Learned estimates of DFT results for possibly hypothetical materials (not first-principles results)

With ML-r2SCAN, we obtain for Au1 Ga2 Sm1 Zn3 in Pmma, no. 51 a ρ(300 K) of 26.4 μΩ·cm. With ML-r2SCAN, we obtain for Mo1 N4 Ti2 in Amm2, no. 38 a ρ(300 K) of 65 μΩ·cm. With ML-r2SCAN, we obtain for Au1 Li4 Pd7 Sr14 Zn7 in P1, no. 1 a ρ(300 K) of 55 μΩ·cm. With ML-r2SCAN, we obtain for As3 K1 Sn5 in Cmcm, no. 63 a ρ(300 K) of 105 μΩ·cm. With ML-PBEsol with spin–orbit coupling, we obtain for SnAs3Se6 in P6322 a ρ(300 K) of 111 μΩ·cm. Calculations on Ba2 Be2 V16 Y1 in P2/c, no. 13 with ML-r2SCAN yield a ρ(300 K) of 172 μΩ·cm. With ML-r2SCAN, we obtain for Mn3 Si2 Y1 in C2/m, no. 12 a ρ(300 K) of 122 μΩ·cm. Calculations on As4 Se2 Tm4 Zr3 in P3, no. 143 with ML-r2SCAN yield a ρ(300 K) of 50 μΩ·cm.